In place of calculations or measurements, all entries below give a machine-learned model's estimate of what the named method would yield. Some random noise has been added.

If estimated r2SCAN is used for Mn at an interstitial site placed at the ErGa2-on-SiGe(001) interface (remark: an idealized interface), the resulting bulk-to-interface transfer energy (dopant energy at the best interface site minus that in the semiconductor) is -2.86 eV.
For the segregation energy (best interface site versus semiconductor bulk, negative values favour pile-up) of S at a site normally held by Ge sitting between the LaZn5 (relaxed from COD 2233312) film and the Ge(001) surface (remark: an idealized interface), estimated r2SCAN yields about -3.0 eV.
System: substitutional Ga on the Ge site at the Ge(111) face beneath a layer of Cr3Ge (remark: an idealized interface); functional: estimated r2SCAN; interfacial segregation energy: -0.4 eV.
Estimated interfacial segregation energy (energy at the preferred interface site, taking the semiconductor interior as zero) for V on Si(110) with interstitial Fe at the interface (remark: an idealized interface) (estimated r2SCAN): -2.7 eV.
Property: segregation energy (energy change on moving the dopant from inside the semiconductor to its most stable interface site); system: the Ga_Si substitutional defect at an interface site in the V2B3/Si(001) stack (remark: an idealized interface); estimated r2SCAN value: -0.93 eV.
